Estimates, from a fitted model

For each compound: ML-estimated P-wave velocity [m/s]; ML-estimated energy of formation [eV/atom]
RbEr₃I₁₀ 2113, -1.58
Rh2(SeO4)3 4894, -0.75
Na4Sb3S10 3422, -0.65
WCoGe 5238, -0.12
Pd₄S₆.₅₂Sn₅.₄₈ 3906, -0.54
S₂H₂CO₅ 3623, -0.97
EuY₂O₄ 5885, -3.76
Na₃CaMg₂Sb₂As 4282, -0.75
K₄Ga₃Ag₁₁Te₆S₆ 2987, -0.52
CoO₄ 4039, -0.48
MgSiS₃ 5984, -1.21
Li₆Ga₃Bi₅ 3015, -0.38
B₄N (#166) 14535, -0.45
Cl0.96W0.04Si2 4949, -0.51
LaSi₆ 6546, -0.20
iodine(I) fluoride (IF) 2218, -0.87
PdC₂ (#205) 6117, 0.39
MnTiCu₂Sb₂ 4413, -0.29
TiZnSb₂Pt₂ (#216) 4234, -0.71
Eu₀.₉₂₁₅Ba₀.₀₂₈₅Zn₂P₂ 4799, -0.87
Tb3NbTl3 3370, -0.41